# Surrogate-model predictions for real and hypothetical materials

| Compound | Space group | Method | Largest principal plasma frequency [eV] |
|---|---|---|---|
| Y$_3$Hf | R$\bar{3}$m | ML-r2SCAN | 2.57 |
| Nb$_7$P$_4$ | C2/m | ML-r2SCAN | 2.97 |
| PtTi$_7$Ta$_3$N$_5$ | I4cm | ML-r2SCAN | 3.57 |
| Ni$_4$Er$_2$GeSb$_3$ | P$\bar{4}$m2 | ML-r2SCAN | 4.36 |
| Pd$_5$Y$_6$Ge | Immm | ML-r2SCAN | 4.21 |
| Y3Ti2Ni5Ge4Rh2 | P1 | ML-r2SCAN | 2.55 |
| Rh$_4$Pt$_7$Ni$_{15}$Cu$_{10}$ | P$\bar{3}$m1 | ML-r2SCAN | 4.88 |
| GaPd$_6$Sr$_3$B$_2$ | R$\bar{3}$m | ML-r2SCAN | 3.89 |
| RuSrBaO$_4$ | Cmcm | ML-r2SCAN+U | 2.97 |
| In$_4$AuPtBa$_2$ | Amm2 | ML-r2SCAN | 4.09 |
| Ir$_2$Ag$_3$Ti$_3$ | Pmm2 | ML-r2SCAN | 3.38 |
| BiNiMg$_2$ | P2$_1$/m | ML-r2SCAN | 4.91 |